Estimated by a model fitted to DFT

We ran surrogate r²SCAN+rVV10 on cubic GaAs (110) with a hcp Os (10-11) overlayer (remark: this method failed a lab check: work of separation) and found that its separation work is 3.17 J/m².
We ran surrogate r²SCAN+rVV10 on rhombohedral LaAlO3 (10-14) with a tetragonal Zr5Te4 (100) overlayer (remark: this method failed a lab check: work of separation) and found that its separation work is 0.74 J/m².
We ran surrogate r²SCAN+rVV10 on Cmcm ZrSi2(001) on Pna21 CdP2(100) (remark: this method failed a lab check: work of separation) and found that its separation work is 1.04 J/m².
When P6/mmm LaZn5(0001) on Fm-3m Na2Se(111) is calculated with surrogate r²SCAN+rVV10 (remark: this method failed a lab check: work of separation), the separation work is 0.68 J/m².